Estimated by a model fitted to DFT

| crystal | symmetry | system | theory | remark | result |
|---|---|---|---|---|---|
| HfO2 | Pca21 | one W atom in place of a host Hf atom immediately neighbouring Mg occupying one Hf site | ML-predicted HSE06 | shallow levels aren't counted | +3/+2 level relative to the VBM 0.41 eV |
| β-Si3N4 | P63/m | nearest-neighbour configuration of Sc substituting for Si and substitutional Hf on the Si site | estimated HSE06 | - | energy lowering upon pairing, Hf_Si(0) + Sc_Si(0) → Hf_Si–Sc_Si(0) 0.16 eV |
| rutile GeO2 | - | Cl_O-Sb_Ge pair | surrogate HSE06 | shallow levels aren't counted | position of the +2/+1 level above the VBM 3.66 eV |
| diamond-cubic Ge | Fd-3m | 1NN complex of a single N atom replacing Ge with the Pd-on-Ge substitution | ML-estimated HSE06 | - | charge-conserving binding energy for N_Ge(+1) + Pd_Ge(0) → N_Ge–Pd_Ge(+1) 1.13 eV |
| LaAlO3 | R-3c | migration of interstitial S, rhombohedral, charge -2 | surrogate r2SCAN | - | migration barrier 1.3 eV |
| 2H-WSe2 | P63/mmc | nearest-neighbor pair of O substituting for Se and Al in place of one W atom | ML-HSE06 | shallow levels aren't counted | 0/-1 ionization level above the VBM 0.15 eV |
| 2H-WS2 | - | substitutional barium on the tungsten sublattice next to a manganese atom occupying a tungsten site | estimated HSE06 | shallow levels aren't counted | energy of the +1/0 transition below the conduction band bottom 1.41 eV |
| ZrO2 | P42/nmc | Pd interstitial carrying total charge +2, tetragonal | ML-estimated r2SCAN | - | migration energy 2.08 eV |
| rock-salt ZrN | - | Nb_Zr bound to a nearest-neighbour Zr vacancy | estimated r2SCAN | - | kinetic barrier to long-range diffusion 4.38 eV |
| α-Al2O3 | - | Be on the Al sublattice immediately neighbouring La on the Al sublattice | ML-estimated HSE06 | shallow levels aren't counted | thermodynamic +2/+1 level above the valence band 0.51 eV |
| litharge-type SnO | - | N on the O sublattice directly beside C at a site normally held by Sn | ML-HSE06 | - | complex binding energy for total charge +1 1.19 eV |
| ZB InP | - | Lu substituting for In and a single Ge atom replacing In side by side | surrogate HSE06 | - | binding energy (positive if they attract) (Ge_In(+1) + Lu_In(0) → Ge_In–Lu_In(+1)) 0.02 eV |
| Ag | - | Zr_Ag-V_Ag pair, fcc | ML-estimated r2SCAN | - | diffusion barrier 0.72 eV |
| wurtzite AlN | - | one Si atom in place of a host N atom and one K atom in an interstitial position on neighbouring sites | ML-estimated HSE06 | - | defect-pair binding energy for Si_N(+2) + K_i(+1) → Si_N–K_i(+3) -0.37 eV |
| CoSi2 | - | Si-site Mn with an adjacent Si vacancy, fluorite-type | surrogate r2SCAN | - | migration energy 1.84 eV |
| alpha-quartz SiO2 | - | K_Si-Cu_i pair | ML-estimated HSE06 | shallow levels aren't counted | transition level above valence band (+2/+1) 0.13 eV |